crystal & symmetry & method & predicted electronic band gap [eV] \\
\hline
RbSrPtH$_6$ & #148 & ML-HSE06 & 0.59 \\
LaPd$_3$S$_4$ & #223 & ML-HSE06 & 0.00 \\
CoAgRh2S6 & C2/m & ML-HSE06 & 0.08 \\
Li$_8$Cr$_3$GaO$_{12}$ & #36 & ML-HSE06 & 2.28 \\
Sr$_3$Ca$_{13}$RhN$_{12}$ & #72 & ML-HSE06 & 1.22 \\
Sr$_2$CoCaO$_6$ & #12 & ML-HSE06 & 1.13 \\
Ba$_2$SrGe$_2$ & #146 & ML-HSE06 & 0.45 \\
Be$_4$HfN$_4$ & #15 & ML-HSE06 & 2.93 \\
HfOBr$_2$ & #9 & ML-HSE06 & 4.17 \\
Rb$_2$SiPdO$_6$ & #225 & ML-HSE06 & 0.45 \\
BaAg$_2$GeS$_4$ & #23 & ML-HSE06 & 1.54 \\
Y2Ti3SeSO9 & P4/nmm & ML-G0W0 with spin-orbit coupling & 1.82 \\